Estimates from a network trained on simulations for materials that may not exist

ML-r2SCAN run on Zn7Ga2Si7As5P11 [P3] finished: average linear thermal expansion coefficient at room temperature = 6 ×10⁻⁶ K⁻¹
ML-r2SCAN+rVV10 run on As [Cmce] finished: average linear thermal expansion coefficient at room temperature = 10 ×10⁻⁶ K⁻¹
ML-r2SCAN, quasi-harmonic to first order run on Pr24Mg7Ti [P4/mmm] finished: r²SCAN orientation-averaged coefficient of linear thermal expansion at room temperature = 12 ×10⁻⁶ K⁻¹
ML-r2SCAN run on CuAlS2 [I-42d] finished: average linear thermal expansion coefficient at room temperature = 8 ×10⁻⁶ K⁻¹
ML-r2SCAN run on Ca(BF4)2 (calcium tetrafluoroborate) [I-4m2] finished: average linear thermal expansion coefficient at room temperature = 20 ×10⁻⁶ K⁻¹
ML-r2SCAN, quasi-harmonic to first order run on Li4CuGa2 [R-3m] finished: r²SCAN orientation-averaged coefficient of linear thermal expansion at room temperature = 29 ×10⁻⁶ K⁻¹
ML-r2SCAN run on Ga7BN8 [Cm] finished: average linear thermal expansion coefficient at room temperature = 4 ×10⁻⁶ K⁻¹
ML-r2SCAN, quasi-harmonic to first order run on PbZr3O8 [I-42m] finished: r²SCAN orientation-averaged coefficient of linear thermal expansion at room temperature = 12 ×10⁻⁶ K⁻¹
ML-r2SCAN, quasi-harmonic to first order run on CdSe (cadmium selenide) [P6_3mc] finished: r²SCAN orientation-averaged coefficient of linear thermal expansion at room temperature = 4 ×10⁻⁶ K⁻¹
ML-r2SCAN, quasi-harmonic to first order run on Hf6Ni20P13 [P-6] finished: r²SCAN orientation-averaged coefficient of linear thermal expansion at room temperature = 11 ×10⁻⁶ K⁻¹
ML-r2SCAN run on YGaO3 [Pnma] finished: average linear thermal expansion coefficient at room temperature = 8 ×10⁻⁶ K⁻¹
ML-r2SCAN, quasi-harmonic to first order run on Ni3ZnGa2 [P-3m1] finished: r²SCAN orientation-averaged coefficient of linear thermal expansion at room temperature = 16 ×10⁻⁶ K⁻¹
ML-r2SCAN, quasi-harmonic to first order run on MgCa7Mo8O32 [P-4] finished: r²SCAN orientation-averaged coefficient of linear thermal expansion at room temperature = 13 ×10⁻⁶ K⁻¹
ML-r2SCAN, quasi-harmonic to first order run on Ca2Ni15Zn2 [R-3m] finished: r²SCAN orientation-averaged coefficient of linear thermal expansion at room temperature = 12 ×10⁻⁶ K⁻¹
ML-r2SCAN run on MgSiP2 (magnesium silicon phosphide) [I-42d] finished: average linear thermal expansion coefficient at room temperature = 4 ×10⁻⁶ K⁻¹
ML-r2SCAN, quasi-harmonic to first order run on TlNiO3 (thallium nickelate) [Imma] finished: r²SCAN orientation-averaged coefficient of linear thermal expansion at room temperature = 10 ×10⁻⁶ K⁻¹
ML-r2SCAN+rVV10, quasi-harmonic to first order run on BaCuSn3 [I4mm] finished: r²SCAN orientation-averaged coefficient of linear thermal expansion at room temperature = 16 ×10⁻⁶ K⁻¹
ML-r2SCAN, quasi-harmonic to first order run on RbAuSe2 [P4/mbm] finished: r²SCAN orientation-averaged coefficient of linear thermal expansion at room temperature = 24 ×10⁻⁶ K⁻¹
ML-r2SCAN, quasi-harmonic to first order run on Sc4SiS8 [R-3m] finished: r²SCAN orientation-averaged coefficient of linear thermal expansion at room temperature = 14 ×10⁻⁶ K⁻¹
ML-r2SCAN run on KLuSiS4 [P2_1] finished: average linear thermal expansion coefficient at room temperature = 19 ×10⁻⁶ K⁻¹
ML-r2SCAN run on C17H18OS2 [Iba2] finished: average linear thermal expansion coefficient at room temperature = 23 ×10⁻⁶ K⁻¹
ML-r2SCAN, quasi-harmonic to first order run on Na2AgFeF6 [Fm-3m] finished: r²SCAN orientation-averaged coefficient of linear thermal expansion at room temperature = 23 ×10⁻⁶ K⁻¹
ML-r2SCAN run on C8H20N6S2 [Cc] finished: average linear thermal expansion coefficient at room temperature = 23 ×10⁻⁶ K⁻¹
ML-r2SCAN run on Rh6IrPd [C2/m] finished: average linear thermal expansion coefficient at room temperature = 8 ×10⁻⁶ K⁻¹